- RhIrAl2(110) slab [Cmme]: ML-r2SCAN+rVV10 work function φ 4.92 eV